RT ML-estimated electron work function of CsMn2Se2: 1.44 electron volts